Task: estimate the ML-r2SCAN+rVV10 result for Be5Cu2S6 (space group Pbam).
Answer: estimated Eg (direct) 2.34 eV

Q: What does ML-hybrid DFT (HSE06) give for K2BaU2O7 (space group I4/mmm)?
A: The estimated Eg (direct) is 3.86 eV.

Task: estimate the ML-DFT (r2SCAN) result for HfZn2Cd3Si2NiO12 (space group Pmm2).
Answer: estimated Eg (direct) 1.36 eV

Task: estimate the ML-hybrid DFT (HSE06) result for C3H3N3O2 (space group Pm).
Answer: estimated Eg (direct) 3.20 eV

Q: What does ML-hybrid DFT (HSE06) give for KCa2(BO3)Br2 (space group R32)?
A: The estimated Eg (direct) is 6.14 eV.

Task: estimate the ML-hybrid DFT (HSE06) result for CAsOF7 (space group P21/c).
Answer: estimated Eg (direct) 7.76 eV

Task: estimate the ML-r2SCAN+rVV10 result for LiCrGeS3 (space group P-1).
Answer: estimated Eg (direct) 1.14 eV

Task: estimate the ML-hybrid DFT (HSE06) result for Cs3Po2HfSe6 (space group C2/m).
Answer: estimated Eg (direct) 1.71 eV

Q: What does ML-hybrid DFT (HSE06) give for La3TaO7 (space group Cmcm)?
A: The estimated Eg (direct) is 5.21 eV.

Q: What does ML-DFT (r2SCAN) give for Y2Ca2O5 (space group R-3m)?
A: The estimated Eg (direct) is 4.28 eV.

Task: estimate the ML-r2SCAN+U result for Ac6W7O30 (space group R-3).
Answer: estimated Eg (direct) 3.71 eV

Task: estimate the ML-r2SCAN+rVV10 result for Sr4GeI4 (space group C2/m).
Answer: estimated Eg (direct) 0.70 eV

Task: estimate the ML-r2SCAN+rVV10 result for C34H24Cl2O6 (space group P-1).
Answer: estimated Eg (direct) 2.24 eV

Task: estimate the ML-r2SCAN+rVV10 result for Hf6Sc3N3O26 (space group I4).
Answer: estimated Eg (direct) 2.88 eV

Task: estimate the ML-hybrid DFT (HSE06) result for Nd16C2O23 (space group P1) (remark: 4f levels left out).
Answer: estimated Eg (direct) 3.50 eV

Task: estimate the ML-hybrid DFT (HSE06) result for MgAl2SiO6 (space group R3).
Answer: estimated Eg (direct) 7.93 eV